This document contains no calculations or measurements, only machine-learned estimates of what each named method would give. Some random noise has been added.

For Pd(111) deposited over an amount of S equivalent to 0.20 ML on sinoite-structured Si2N2O(110) (remark: this method failed its lab check), ML-predicted r2SCAN+rVV10 gives the separation energy per unit area (after relaxation, impurity kept on the side that minimizes the energy) as about 0.9 J/m2.
For the relaxed work of separation (impurity left on the energetically preferred surface) of a layer of Ni(111) on a substrate of Si3N4(0001) (β-silicon nitride type) with 8.0 atoms of Cl per square nanometre sandwiched between them (remark: this method failed its lab check), ML-predicted r2SCAN+rVV10 yields 0.50 J/m2.
System: an interface holding a sheet density of 1.1e15 S atoms per cm² between Ni(001) and SrO-terminated cubic perovskite-structured SrTiO3(001) (remark: not checked against measurements); functional: ML-predicted r²SCAN; relaxed work of separation (impurity left on the energetically preferred surface): 0.4 J/m2.
The ML-predicted r²SCAN prediction for the relaxed adhesion energy (work per area to split the interface, minimized over which surface keeps the impurity) of Mg(0001) on Ti-terminated 211 MAX-structured Ti2GaC(0001) with Mg at an areal density of 7.0 nm^-2 between them (remark: not checked against measurements) is 1.60 J/m2.
Using ML-predicted r²SCAN, we find that the relaxed work of adhesion for RuAl(110) in contact with aluminium diboride-structured YB2(10-11) across an interface containing H impurities at 4.2e14 cm⁻² (remark: not checked against measurements) is 2.7 J/m2.
Using ML-predicted r2SCAN+rVV10, we find that the relaxed work of separation for Ir(111)/wurtzite-structured ZnO(10-10) with 0.44 ML of N between film and substrate (remark: this method failed a lab check: a work of adhesion's change between two substrates) is 0.7 J/m2.
ML-predicted r²SCAN puts the relaxed film-substrate work of separation for the Ag(111)/HfO2(111) (baddeleyite type) interface with 8.2e14 atoms/cm² of Cl (remark: not checked against measurements) at about 0.28 J/m2.
This section concerns a layer of Zn(0001) on a substrate of Al2O3(0001) (corundum type) with Cl at a coverage of 0.69 ML sandwiched between them (remark: this method failed a lab check: a work of adhesion's change between two substrates), whose work of separation (relaxed separated slabs minus the joined interface, per unit area, with the impurity on its preferred side) in ML-predicted r2SCAN+rVV10 is about 1.11 J/m2.
We consider an interface holding 12.1 atoms of C per square nanometre between Ag(001) and C40-structured NbSi2(11-21) (remark: this method has passed no lab check, and failed one on pairs that react), for which the ML-predicted r2SCAN+rVV10 work of adhesion (energy per area to part the interface into relaxed surfaces, leaving the impurity where the energy is lower) is 1.04 J/m2.
The interfacial work of separation (both surfaces relaxed, impurity retained by the one that binds it more strongly) obtained with ML-predicted r2SCAN+rVV10 for M′-fergusonite-structured YTaO4(010) covered first with H at a coverage of 1/2 ML and then with Ta(110) (remark: this method failed a lab check: a work of adhesion's change between two substrates) is 1.2 J/m2.
The ML-predicted r²SCAN result for the work of separation (relaxed separated slabs minus the joined interface, per unit area, with the impurity on its preferred side) of Ir(111) in contact with Al-terminated 312 MAX-structured Ti3AlC2(0001) across an interface containing 5.3e14 atoms/cm² of O (remark: not checked against measurements) is about 4.0 J/m2.
Note on an interface holding an amount of O equivalent to 0.46 ML between Nb(110) and N-terminated ε-Fe2N-structured Ta2N(-12-11) (remark: this method has passed no lab check, and failed one on pairs that react): work of adhesion (energy per area to part the interface into relaxed surfaces, leaving the impurity where the energy is lower) with ML-predicted r2SCAN+rVV10 is 3.1 J/m2.
For Cd(0001) in contact with B-terminated CuAl2-structured Ta2B(001) across an interface containing a sheet density of 1.2e15 Cl atoms per cm² (remark: not checked against measurements), the interfacial work of separation (both surfaces relaxed, impurity retained by the one that binds it more strongly) at the ML-predicted r²SCAN level of theory is 0.26 J/m2.
Q: What is the ML-predicted r2SCAN+rVV10 relaxed separation work (lower of the values for leaving the impurity on the film or on the substrate) for the In(101)/Mo-terminated CuAl2-structured Mo2B(001) boundary decorated with 8.7 C atoms per square nanometre (remark: this method has passed no lab check, and failed one on pairs that react)? A: 1.3 J/m2.
ML-predicted r2SCAN+rVV10 | W(110) deposited over 6.3e14 O atoms per square centimetre on C-terminated ζ-Fe2N-structured W2C(110) (remark: this method has passed no lab check, and failed one on pairs that react) | relaxed work of separation | about 2.2 J/m2
If ML-predicted r²SCAN is used for orthorhombic perovskite-structured LaGaO3(120) covered first with S at an areal density of 4.1 nm^-2 and then with Sn(100) (remark: not checked against measurements), the resulting interfacial work of separation is 0.36 J/m2.
Within the ML-predicted r²SCAN approximation, the interfacial work of separation for the Ru(0001)/tugarinovite-structured MoO2(100) boundary decorated with Ti impurities at 1.2e15 cm⁻² (remark: not checked against measurements) takes the value 3.4 J/m2.
